Estimates, from a fitted model

Table. ML-estimated thermal conductivity κ [W/(m K)].
Ba4PtSe6: 0.76
Dy3Tb5O12: 4.65
BaFeSe2 (R-3m): 1.42
TaAl: 26.1
AsBr11K4Pt2: 0.482
Mn3N: 12.3
CoMn2O5: 4.85
Cu0.792Ga0.088Ag0.1InTe2: 1.98
Mn0.6Cd0.4Te: 1.63
Al0.98Fe0.02F3: 10.0
LuAgTe2: 0.95
Tl0.25Rb0.75Cl: 0.78
CaAg0.15Cu1.6P2 (I4/mmm, #139): 20.7
TiCu2: 31.3
KDyS2O8: 2.21
YbHf3Be2Cu4Ge4: 13.3
La3Si2Ni6: 7.8
Na8GeS6: 1.60
In2HgO4: 6.7
Zr0.7Y0.3O1.926: 3.02
Na3TiCoSb4: 1.43
Hg4Cl7: 0.53
WS1.2Se0.8: 49.6
Li0.94Ag0.06InSe2: 3.06
Al2GeSe: 11.4
RuAs4: 8.4
AgCsI2: 0.262
Sr6Pt5Pb2O16: 1.51
LiY0.67Lu0.33F4: 4.31
SrSiAs2: 3.55
SiP2O6F2: 3.23
O0.8Se0.2: 3.30